Estimates, from a fitted model

# ML-estimated band gap E_g [eV]; ML-estimated Debye temperature θ_D [K]; ML-estimated volume per atom [Å^3]; ML-estimated Young's modulus [GPa]; ML-estimated hardness [HV]
(NH4)2HgCl4: 3.71 200 13.70 18.6 59
GdLaTa2O8: 4.79 396 13.24 175 651
EuCu2SnTe4: 0.92 175 29.1 44.8 180
Na3SBr: 3.46 288 24.8 37.5 66
KSm0.7La0.3GeSe4: 2.18 180 29.1 33.4 200
Hg0.95Cd0.05NbSe3: 0.89 179 24.0 54 190
CuGa0.37In0.63Se2: 1.20 235 23.3 65 260
Sc0.6Fe2.4VO6: 0.87 526 10.61 169 900
ZnSe0.73S0.27: 2.79 287 21.9 80 170
Ca2C: 1.50 379 22.7 62 310
KRb2SCl6 [Fm-3m, #225]: 2.49 173 29.2 18.7 90
Ge0.11Sn0.89Se: 0.85 189 26.6 42.5 90
ZnC2(ON)2: 4.98 328 12.79 43.1 360
In8Te5.47S9.53: 1.52 197 26.6 41.7 140
Cs0.2K0.8LaO2 [R-3m, #166]: 5.02 328 19.18 99 390
SrPr2NiO5: 2.27 363 14.19 159 685